Surrogate-model predictions

Q: What does estimated r2SCAN+rVV10 give for the Sr3BiN(110)/IrSb3(110) interface?
A: The work of separation is 1.45 J m⁻².

Q: What does estimated r2SCAN+rVV10 give for F-43m InP(110) on Cmc21 K2S3(100)?
A: The work of separation is 0.68 J m⁻².

Q: What does estimated r2SCAN+rVV10 give for the SiTe2(10-10)/V2AlC(0001) interface?
A: The work of separation is 3.16 J m⁻².

Q: What does estimated r2SCAN+rVV10 give for Ba(110) on LiTaO3(11−20) (lithium niobate structure) (remark: this method failed a lab check: a work of adhesion's change between two substrates)?
A: The work of separation is 1.36 J m⁻².

Task: estimate the estimated r2SCAN+rVV10 result for R-3m Ti5Al2C3(0001) on I4/mmm TiGa3(001).
Answer: work of separation 4.19 J m⁻²

Q: What does estimated r2SCAN+rVV10 give for the FeSn(10-10)/Mg3Sb2(0001) interface (remark: this method failed a lab check: work of separation)?
A: The work of separation is 1.01 J m⁻².

Task: estimate the estimated r2SCAN+rVV10 result for the SrTiO3(110)/La2O2S(01-11) interface.
Answer: work of separation 0.83 J m⁻²

Q: What does estimated r2SCAN+rVV10 give for I4/mmm Y2BiO2(001) on Ibam SiSe2(110) (remark: this method failed a lab check: work of separation)?
A: The work of separation is 1.99 J m⁻².

Q: What does estimated r2SCAN+rVV10 give for P4/nmm ZrSiS(001) on Fd-3m YIr2(100)?
A: The work of separation is 1.88 J m⁻².

Q: What does estimated r2SCAN+rVV10 give for the V3B4(001)/ZnGeP2(100) interface (remark: this method failed a lab check: work of separation)?
A: The work of separation is 2.91 J m⁻².

Task: estimate the estimated r2SCAN+rVV10 result for the Cu3Sn(001)/Sb2Te(0001) interface.
Answer: work of separation 0.68 J m⁻²

Q: What does estimated r2SCAN+rVV10 give for the ErMg(100)/SrNbO3(010) interface?
A: The work of separation is 2.78 J m⁻².

Q: What does estimated r2SCAN+rVV10 give for the FeCo(110)/BaAgSb(11-20) interface (remark: this method failed a lab check: work of separation)?
A: The work of separation is 1.87 J m⁻².

Q: What does estimated r2SCAN+rVV10 give for the Ta(100)/SrHBr(001) interface (remark: this method failed a lab check: work of separation)?
A: The work of separation is 0.55 J m⁻².

Task: estimate the estimated r2SCAN+rVV10 result for C2/c Cu6Sn5(100) on P42/mnm MoO2(001).
Answer: work of separation 1.26 J m⁻²

Task: estimate the estimated r2SCAN+rVV10 result for the Ru2Si(001)/LaRhO3(100) interface (remark: this method failed a lab check: work of separation).
Answer: work of separation 3.43 J m⁻²

Q: What does estimated r2SCAN+rVV10 give for the PdAs2(100)/YbIn(100) interface?
A: The work of separation is 2.4 J m⁻².

Task: estimate the estimated r2SCAN+rVV10 result for the ZrTe2(0001)/Ir2Si(001) interface.
Answer: work of separation 0.99 J m⁻²

Task: estimate the estimated r2SCAN+rVV10 result for the BaSe3(100)/hexagonal CdS(0001)B interface.
Answer: work of separation 0.64 J m⁻²

Q: What does estimated r2SCAN+rVV10 give for P6/mmm MgB2(10-11) on Pm-3n V3Sb(110)?
A: The work of separation is 4.44 J m⁻².

Q: What does estimated r2SCAN+rVV10 give for the BaPd(010)/HfPdSn(100) interface (remark: this method failed a lab check: work of separation)?
A: The work of separation is 1.59 J m⁻².

Q: What does estimated r2SCAN+rVV10 give for the Zr(10-10)/FeSn(10-10) interface?
A: The work of separation is 3.22 J m⁻².

Q: What does estimated r2SCAN+rVV10 give for P-62m Pt2Ge(11-21) on I4/mmm NbGa3(101)?
A: The work of separation is 3.05 J m⁻².

Q: What does estimated r2SCAN+rVV10 give for P4/nmm BaHCl(001) on P-43m Cu3TaTe4(100)?
A: The work of separation is 0.44 J m⁻².